Crystal; Theory; Remark; E [GPa]
melt-quenched amorphous SnO2–In2O3–Ga2O3 (71.8 mol% SnO2, 22.4 mol% In2O3, 5.8 mol% Ga2O3); ML-r2SCAN+rVV10; a learned potential made the glass; 121
melt-quenched amorphous B2O3–Al2O3–Y2O3 (37 mol% B2O3, 36 mol% Al2O3, 27 mol% Y2O3); ML-r2SCAN+rVV10; a learned potential made the glass; 98
melt-quenched amorphous (SnO2)0.575(In2O3)0.144(GeO2)0.228(Al2O3)0.054; ML-r2SCAN+rVV10; a learned potential made the glass; 115
melt-quenched amorphous (SiO2)0.34(ZnO)0.29(TeO2)0.23(WO3)0.14; ML-r2SCAN+rVV10; a learned potential made the glass; 53
amorphous S57Hf43 oxynitride with 35% N; ML-r2SCAN+rVV10; a learned potential made the glass; 94
melt-quenched amorphous Ta0.85Hf0.15O1.19N0.83; ML-r2SCAN+rVV10; a learned potential made the glass; 142
amorphous Co33Nb32Zr18La17 oxide; ML-r2SCAN+rVV10; a learned potential made the glass; 93
a-Zr44Ba34Si22 (at.%); ML-r2SCAN; "a learned potential made the glass; the modulus is about 15% above a fully relaxed glass's"; 34.3
melt-quenched amorphous Ge22Te38S40 (at.%); ML-r2SCAN+rVV10; a learned potential made the glass; 17.3
amorphous In46Zn37Co17 oxide; ML-r2SCAN+rVV10; a learned potential made the glass; 102
melt-quenched amorphous (SiO2)0.543(P2O5)0.235(CaO)0.136(MgO)0.086; ML-r2SCAN+rVV10; a learned potential made the glass; 57
melt-quenched amorphous (HfO2)0.492(BaO)0.287(SiO2)0.195(Al2O3)0.026; ML-r2SCAN+rVV10; a learned potential made the glass; 80
melt-quenched amorphous (Lu2O3)0.333(MgO)0.56(HfO2)0.107; ML-r2SCAN+rVV10; a learned potential made the glass; 124
amorphous La63Al37 oxide; ML-r2SCAN+rVV10; a learned potential made the glass; 87
a-Sn74Ge19C7 (at.%, 2.479 g/cc); ML-r2SCAN+rVV10; a learned potential made the glass; 73
amorphous Zr75N25 oxynitride with 50% N; ML-r2SCAN+rVV10; a learned potential made the glass; 148
amorphous Ag6Se78Te16; ML-r2SCAN+rVV10; a learned potential made the glass; 16.5
amorphous Al68Si32 oxynitride with 50% N; ML-r2SCAN+rVV10; a learned potential made the glass; 192
melt-quenched amorphous HfO2–TiO2–Al2O3 (80.4 mol% HfO2, 16.5 mol% TiO2, 3.1 mol% Al2O3); ML-r2SCAN+rVV10; a learned potential made the glass; 147
amorphous Zn58Ga20Sb13In9 oxide; ML-r2SCAN+rVV10; a learned potential made the glass; 101
melt-quenched amorphous Sc0.58Ge0.42O1.35N0.24; ML-r2SCAN+rVV10; a learned potential made the glass; 116
melt-quenched amorphous (Nb2O5)0.587(SrO)0.413; ML-r2SCAN+rVV10; a learned potential made the glass; 62
melt-quenched amorphous Al2O3–HfO2–ZrO2–Ta2O5 (66.9 mol% Al2O3, 15.3 mol% HfO2, 15.3 mol% ZrO2, 2.5 mol% Ta2O5); ML-r2SCAN+rVV10; a learned potential made the glass; 157
amorphous Al41Hf31Nb28 oxide; ML-r2SCAN+rVV10; a learned potential made the glass; 127
melt-quenched amorphous Si0.87Ti0.13O1.45N0.36; ML-r2SCAN+rVV10; a learned potential made the glass; 96
amorphous Sn35In32Zn19W14 oxide; ML-r2SCAN+rVV10; a learned potential made the glass; 101
melt-quenched amorphous (Al2O3)0.246(HfO2)0.449(Y2O3)0.203(SrO)0.101; ML-r2SCAN+rVV10; a learned potential made the glass; 125
melt-quenched amorphous B68N19Si13 (2.292 g/cc); ML-r2SCAN+rVV10; a learned potential made the glass; 223
melt-quenched amorphous (In2O3)0.319(Li2O)0.224(Al2O3)0.181(WO3)0.276; ML-r2SCAN+rVV10; a learned potential made the glass; 91
melt-quenched amorphous (Lu2O3)0.359(ZrO2)0.592(B2O3)0.049; ML-r2SCAN+rVV10; a learned potential made the glass; 125
melt-quenched amorphous (La2O3)0.552(HfO2)0.4(Al2O3)0.048; ML-r2SCAN+rVV10; a learned potential made the glass; 92
melt-quenched amorphous Ga6Sb42Se52 (at.%); ML-r2SCAN+rVV10; a learned potential made the glass; 22.3